Machine-learning estimates, not calculations

We ran ML-estimated r2SCAN+rVV10 on Ti5Si4(101) covered by Ni3Si(100) and found that its work of separation is 4.86 J/m².
When Sb2Te3(0001) covered by Rb2PtS2(001) is calculated with ML-estimated r2SCAN+rVV10, the work of separation is 0.34 J/m².
We ran ML-estimated r2SCAN+rVV10 on hexagonal GaN(10-10) covered by Be(10-11) (remark: this method failed a lab check: work of separation) and found that its work of separation is 2.13 J/m².
When Au(110) covered by TiGa3(112) is calculated with ML-estimated r2SCAN+rVV10, the work of separation is 2.33 J/m².
When Y2C(10-14) covered by Co2B(211) is calculated with ML-estimated r2SCAN+rVV10, the work of separation is 3.47 J/m².
When Pt2Ge(11-21) covered by Ti2O(0001) is calculated with ML-estimated r2SCAN+rVV10, the work of separation is 5.17 J/m².
When R-3m PtCoO2(0001) on Pnma LaBO3(100) is calculated with ML-estimated r2SCAN+rVV10 (remark: this method failed a lab check: work of separation), the work of separation is 2.39 J/m².
When I41/amd YSi2(101) on P63/mmc Mo2GaC(0001) is calculated with ML-estimated r2SCAN+rVV10, the work of separation is 3.95 J/m².